{"formula": "Fe(100) [Im-3m] on top of ErAuSn(110) [F-43m]", "xc": "ML-r2SCAN+rVV10 with HSE06 band edges", "remark": "this method failed a lab check; 4f levels left out", "Schottky barrier Φ_n [eV]": 0.2}
{"formula": "Li4Cu3Ge5O16", "sg": "P1", "xc": "ML-r2SCAN+U", "bulk modulus B [GPa]": 67}
{"formula": "amorphous 31Ta2O5·27.8Al2O3·41.3HfO2", "xc": "ML-r2SCAN+rVV10", "remark": "a learned potential made the glass", "E [GPa]": 122}
{"formula": "TaGe2(0001) [P6222] on top of K2O(111) [Fm-3m], coincidence cell 2", "xc": "ML-r2SCAN+rVV10 with HSE06 band edges", "remark": "this method failed a lab check", "Schottky barrier Φ_n [eV]": 2.4}
{"formula": "RhBO3", "sg": "Pmmm", "xc": "ML-r2SCAN+rVV10", "shear modulus μ [GPa]": 103}
{"formula": "LaSb3O9", "sg": "Pnma", "case": "interstitial O", "xc": "ML-r2SCAN with HSE06 band edges", "remark": "further charges may be stable", "(0/+1) level relative to the valence band maximum [eV]": 1.6}
{"formula": "Pd2SiSe4", "sg": "I4/m", "case": "Se and Pd on each other's sites, charge: 0", "xc": "ML-r2SCAN+rVV10", "close anti-site pair energy [eV]": 2.9}
{"formula": "Sr8Zn3Po3SO23", "sg": "C2/m", "xc": "ML-r2SCAN", "m_h [m_0]": 1.1}